monoclinic Ga₅N₉Y₄ (space group Pc, monoclinic), neutral N vacancy (V_N)
functional: ML-DFT-r2SCAN
change of the net moment by a vacancy: 1.011 μB

BiAl5Si2Te4 (space group C2/m), at 300 K
functional: ML-r2SCAN+rVV10
median speed (heat carriers): 1.80 km/s